## Pm6Mg3Mn3Ge7 (C2/m, #12)
ML-r2SCAN results
remark: without LO-TO splitting
highest optical phonon frequency at Γ: 282 cm-1